Estimates for ideal, clean interfaces

surrogate r²SCAN+rVV10 gives Ta2AlC(0001) (P63/mmc)/CaSnO3(0001) (R-3) (remark: this method failed a lab check: work of separation) a work of separation of 2.4 J/m².